Estimates for ideal, clean interfaces

surrogate r²SCAN+rVV10 gives orthorhombic Ta₃N₅ (110) covered by rosiaite-type PbSb₂O₆ (10-12) a work of separation of 1.5 J m-2.
surrogate r²SCAN+rVV10 gives C15 NdMg₂ (110) covered by cubic Fe (110) a work of separation of 2.9 J m-2.